# Predictions of a model fitted to DFT (not simulated directly)

Calculations on amorphous Ge₅₆B₁₂Se₃₂ with ML-r²SCAN+rVV10 (remark: a learned potential made the glass) yield a tensile modulus of 54 GPa.
With ML-r²SCAN+rVV10, we obtain for amorphous 24.2In₂O₃–32.3ZnO–27.3SnO₂–16.1HfO₂ (mol%) (remark: a learned potential made the glass) a tensile modulus of 114 GPa.